Estimates from a network trained on simulations for real and hypothetical materials.

| crystal | symmetry | case | method | remark | result |
|---|---|---|---|---|---|
| C8H20NiO8 | C2/c | - | ML-r2SCAN | - | hole effective mass 13.4 m_0 |
| KTmZrSe4 | Pnma | at 300 K | ML-r2SCAN+rVV10 | - | kL (no isotope scattering) 1.44 W/m-K |
| MgPtRhTa6 | P-31c | - | ML-r2SCAN | without LO-TO splitting | highest phonon wavenumber at q = 0 (without LO–TO splitting) 284 cm-1 |
| BiFO2Zn | P2_1/m | - | ML-r2SCAN | without LO-TO splitting | highest phonon wavenumber at q = 0 (without LO–TO splitting) 604 cm-1 |
| Ag4C2F5LaSr3 | Cm | F vacancy (V_{F}) diffusion, ion charge: -1, path: the easiest | ML-HSE06 on a learned potential's paths | - | barrier height for migration 0.94 eV |
| KTa0.5Sb0.5O3/LaAl0.25Sc0.75O3 heterostructure, coherently strained to (001)-oriented LSAT | - | - | an ML model of a dielectric-dependent hybrid+SOC | this method failed a lab check | VBO (first layer relative to the second layer) -0.75 eV |
| BrLaSe | Pmmn | (013) facet, from the bulk band edges | ML-r2SCAN+rVV10 | - | E_vac − E_VBM 6.32 eV |
| Co2CuFe3N6O24 | R3 | - | ML-HSE06 | - | predicted energy band gap 2.06 eV |
| CuSb3Sn2 | Cc | (001) facet | ML-r2SCAN | - | surface energy σ 0.52 J m-2 |
| crystalline NbTaLu2 electrode on a-SiO2 | - | - | ML-r2SCAN | a learned potential made the glass | work of separation W_sep without relaxation 3.27 J m-2 |
| BaSc2Se4 | Pnma | at 300 K | ML-r2SCAN | - | kL (no isotope scattering) 2.74 W/m-K |
| CaCl3Rb | Pnma | T = 300 K | ML-r2SCAN+rVV10 | - | kL (no isotope scattering) 0.68 W/m-K |
| BiNi2InP2O10 | P21/m | - | ML-r2SCAN+U and HSE06 | - | εs 12.7 |
| Pb(111) on Sc2Si2O7(111) (thortveitite structure) | - | - | ML-r2SCAN+rVV10 | this method failed a lab check | W_sep 0.37 J m-2 |
| Ga3IrMg2Zn2 | P2_1/m | - | ML-r2SCAN | - | free-carrier plasma frequency 4.87 eV |
| a-Al2O3-SiO2-SrO (23.5 mol% SiO2 and 8.4 mol% SrO, balance Al2O3) | - | - | ML-HSE06 | a learned potential made the glass | predicted band gap Eg including band-tail states 5.29 eV |